Task: estimate the ML-r2SCAN meta-GGA result for the (10-12) surface of PbKIO6 (P6_322).
Answer: surface formation energy 0.62 J/m2

Q: What does ML-r2SCAN meta-GGA give for the (100) surface of Pd3Ni64TaPr8 (Pna2_1)?
A: The surface formation energy is 1.90 J/m2.

Q: What does ML-r2SCAN meta-GGA give for Bi2HoO4Br (Cm) (remark: without LO-TO splitting)?
A: The highest Γ-point phonon frequency is 551 1/cm.

Task: estimate the ML-HSE06 with spin-orbit coupling where it matters, over all directions result for copper(II) aluminate (Pnma).
Answer: electron effective mass m* 5.3 m₀

Q: What does ML-RPBE give for the (102) surface of Zr2Ge3 (Fmmm)?
A: The DFT-RPBE adsorption energy E_ads of O is -1.10 eV.

Task: estimate the ML-r2SCAN meta-GGA result for Bi3V/a-Al2O3 (remark: a learned potential made the glass; this method failed a lab check).
Answer: metal gate effective work function 4.34 eV

Task: estimate the ML-r²SCAN+rVV10 with HSE06 band edges result for P41212 MgAs4(100) on P42/mnm TiO2(100).
Answer: ΔEv (MgAs4 relative to TiO2) 2.67 eV

Task: estimate the ML-HSE06 hybrid DFT result for Ni2SrF6 (P4_2/mnm).
Answer: optical dielectric constant 2.20